Surrogate-model predictions

Within estimated HSE06, the Br(O)–S(O) complex in monoclinic gallium(III) oxide is found to have an E_bind (positive means attraction) for Br(O) (q = +1) + S(O) (q = +4) ⇌ (Br(O)–S(O)) (q = +5) of -0.84 eV.
Within surrogate HSE06, the Ag(Si)–Ge(Si) complex in alpha-quartz silica (P3221, No. 154) is found to have an E_bind (positive means attraction) for EF at the VBM of 0.18 eV.
The Be(Si)–Se(C) complex in 4H-silicon carbide (P63mc, No. 186) was studied in ML-estimated HSE06, where its E_bind (positive means attraction) for Be(Si) (q = -2) + Se(C) (q = +2) ⇌ (Be(Si)–Se(C)) (q = 0) equals 3.33 eV.
The La(Ca)–Be(i) complex in fluorite calcium fluoride was studied in ML-estimated HSE06, where its E_bind (positive means attraction) for neutral pair from neutral constituents equals 0.38 eV.
Within surrogate HSE06, the N(O)–N(O) complex in hexagonal lanthana (P-3m1, No. 164) is found to have an E_bind (positive means attraction) for N(O) (q = -1) + N(O) (q = -1) ⇌ (N(O)–N(O)) (q = -2) of -0.15 eV.
The Ag(Si)–B(Si) complex in c-silicon was studied in ML-estimated HSE06, where its E_bind (positive means attraction) for neutral pair from neutral constituents equals 0.8 eV.
Within surrogate HSE06, the As(N)–Te(N) complex in wurtzite aluminum nitride (P63mc, No. 186) is found to have an E_bind (positive means attraction) for As(N) (q = 0) + Te(N) (q = 0) ⇌ (As(N)–Te(N)) (q = 0) of 0.31 eV.
Within surrogate HSE06, the Nb(Ga)–Ti(Ga) complex in zinc-blende gallium arsenide (F-43m, No. 216) is found to have an E_bind (positive means attraction) for EF at the VBM of -0.53 eV.
Within estimated HSE06, the Lu(Zr)–Sc(Zr) complex in baddeleyite (zirconium dioxide) is found to have an E_bind (positive means attraction) for Lu(Zr) (q = -1) + Sc(Zr) (q = -1) ⇌ (Lu(Zr)–Sc(Zr)) (q = -2) of -0.15 eV.
Within ML-estimated HSE06, the C(Al)–P(As) complex in zinc-blende aluminum arsenide (F-43m, No. 216) is found to have an E_bind (positive means attraction) for neutral pair from neutral constituents of 0.36 eV.
Within ML-estimated HSE06, the P(O)–K(i) complex in hafnon (hafnium silicate) is found to have an E_bind (positive means attraction) for P(O) (q = -1) + K(i) (q = +1) ⇌ (P(O)–K(i)) (q = 0) of 0.85 eV.
The F(As)–Mn(Ga) complex in CuAu-type As2GaIn (compositionally ordered alloy) was studied in ML-HSE06, where its E_bind (positive means attraction) for F(As) (q = +2) + Mn(Ga) (q = -1) ⇌ (F(As)–Mn(Ga)) (q = +1) equals 1.11 eV.